{"formula": "monoclinic ZnCu2SiSe2Te2", "sg": "C2", "case": "at 300 K", "xc": "ML-r²SCAN", "isotopically pure lattice thermal conductivity [W/(m K)]": 5.8}